Learned estimates of DFT results for real and hypothetical materials.

ML-r²SCAN predicts that Y3Mg3Ag2Au in P-62m has a B/G of 3.2.

ML-r²SCAN gives Zn5PtCo4 in P4/mmm, no. 123 a B/G of 2.3.

ML-r²SCAN predicts that Cu6NiGeSe8 in F-43m has a B/G of 3.7.

ML-r²SCAN predicts that HfAl2Zn3O9 in R-3m, no. 166 has a B/G of 2.8.

ML-r2SCAN+rVV10 predicts that PtIn2K2Se6 in Cc, no. 9 has a B/G of 2.1.

ML-r2SCAN+U predicts that Mn2TiGaO6 in R3 has a B/G of 2.6.

ML-r²SCAN gives Bi4Sc5Te in I4/m, no. 87 a B/G of 1.6.

ML-r2SCAN+U gives Pd2Ac2SrO7 in I4/mmm, no. 139 a B/G of 2.5.

ML-r²SCAN predicts that Ca14Si29Ni7Mo9Pd21 in Cm, no. 8 has a B/G of 2.0.

ML-r2SCAN+rVV10 gives Au2Pt3Sb4 in I4mm, no. 107 a B/G of 4.3.

ML-r²SCAN predicts that HfMnC4N4 in I4/mmm has a B/G of 3.1.

ML-r²SCAN gives RuBaSN in P4/nmm, no. 129 a B/G of 2.0.